Approximate values from a learned model for known or invented materials (not calculations)

Formula  Functional  Remark  Band offset CBM(second layer) − CBM(first layer) [eV]
Mg0.0625Zn0.9375Se/Ga0.8125In0.1875As heterojunction on GaAs(001)  ML-HSE06 + spin-orbit coupling  this method failed a lab check  -0.31
Si0.09375Ge0.90625/In0.25Al0.75As on GaP(001)  ML-HSE06 + spin-orbit coupling  this method failed a lab check  -0.28
ZnTe0.9375S0.0625/AlSb heterojunction on GaSb(110)  ML-HSE06 + spin-orbit coupling  this method failed a lab check  0.09
In0.5Al0.375Ga0.125As/In0.5625Al0.125Ga0.3125As0.5P0.5 on InP(110)  ML-HSE06 + spin-orbit coupling  this method failed a lab check  -0.12
GaAs/In0.0625Al0.625Ga0.3125As0.8125Sb0.1875 on GaAs(001)  ML-HSE06 + spin-orbit coupling  this method failed a lab check  0.23
Ge0.375Si0.625/Ge0.1875Si0.8125 heterojunction on Si0.75Ge0.25(001)  ML-HSE06 + spin-orbit coupling  this method failed a lab check  -0.13
In0.1875Ga0.8125Sb/In0.6875Ga0.3125As0.5625Sb0.4375 on InAs(001)  ML-HSE06 + spin-orbit coupling  this method failed a lab check  -0.56
AlAs0.3125Sb0.6875/Zn0.5625Cd0.3125Mg0.125S0.3125Se0.6875 on AlAs0.8125P0.1875(001)  ML-HSE06 + spin-orbit coupling  this method failed a lab check  -0.23
Al0.9375In0.0625Sb/In0.25Al0.75As0.1875Sb0.8125 heterojunction on InAs(110)  ML-HSE06 + spin-orbit coupling  this method failed a lab check  0.02
Cd0.375Mg0.625S0.0625Te0.9375/Zn0.4375Cd0.5625Te on ZnTe(001)  ML-HSE06 + spin-orbit coupling  this method failed a lab check  -0.23
Ge0.625Si0.375/Ge0.0625Si0.9375 heterojunction on Si(001)  ML-HSE06 + spin-orbit coupling  this method failed a lab check  -0.20
In0.4375Al0.5625As0.375Sb0.625/Cd0.9375Mg0.0625S0.9375Se0.0625 heterojunction on GaSb(001)  ML-HSE06 + spin-orbit coupling  this method failed a lab check  -0.68